{"compound": "a-C80Cu20 (3.016 g/cm3)", "method": "ML-r2SCAN+rVV10", "remark": "a learned potential made the glass", "modulus of elasticity in tension [GPa]": 491}
{"compound": "Mg4In2Ag2Bi11Pd7", "space_group": "Pmc21", "system": "neutral indium vacancy, in the indium-rich limit", "method": "ML-r2SCAN", "E_form [eV]": 0.92}
{"compound": "pyrochlore Dy2Ti2O7", "method": "ML-r2SCAN+U and HSE06", "ε(0)": 159}
{"compound": "Li2Zn(NH2)4", "space_group": "P-1", "system": "(001) surface, from the bulk band edges", "method": "ML-HSE06", "ionization potential [eV]": 5.24}
{"compound": "KNdGeS4", "space_group": "P21", "system": "K on Nd's site", "method": "ML-HSE06", "remark": "further charges may be stable; 4f levels left out", "charge-state transition level (0/-) referenced to the VBM [eV]": 0.76}
{"compound": "ScNi4Ge", "space_group": "F-43m", "method": "ML-r2SCAN", "bare plasma frequency ωpl [eV]": 3.05}
{"compound": "Hf3SnO8", "space_group": "P-42m", "method": "ML-PBEsol", "ε(0)": 49.0}
{"compound": "Zn (0001) bonded to Sr-terminated SrZrO3 (101) (orthorhombic perovskite structure)", "method": "ML-r2SCAN+rVV10 with HSE06 band edges", "Schottky barrier height for electrons [eV]": 1.76}
{"compound": "IrGe4 (10-11) [P3121]/YSb (100) [Fm-3m] interface", "method": "ML-r2SCAN+rVV10", "remark": "this method failed a lab check", "work per unit area to separate the interface into two free surfaces [J/m²]": 1.26}
{"compound": "SrHfxSn1−xO3 (x = 0.5)/PbSnO3 heterojunction, (001) orientation, at the in-plane lattice constant of SrHf0.75Sn0.25O3", "method": "an ML model of a dielectric-dependent hybrid with spin–orbit coupling", "remark": "this method failed a lab check", "valence-band offset (SrHf0.5Sn0.5O3 minus PbSnO3) [eV]": -1.18}
{"compound": "Sr12BiV7O32", "space_group": "P1", "system": "(001) surface", "method": "ML-r2SCAN", "γ_surf [J/m²]": 0.72}
{"compound": "2L-NbCl3", "method": "ML-r2SCAN+rVV10", "remark": "this method failed a lab check", "energy per unit area required to separate the layers [J/m²]": 0.208}